crystal & space group & theory & ρ·λ [×10⁻¹⁶ Ω m²] \\
\hline
orthorhombic Ba$_{2}$Ge$_{10}$Ni$_{3}$Pt$_{4}$Sc$_{9}$ & Pmm2 & ML-r2SCAN & 36.2 \\